{"formula": "AuNiY2N", "sg": "P4/mmm", "xc": "ML-DFT-r2SCAN", "elastic stiffness constant C12 [GPa]": 72}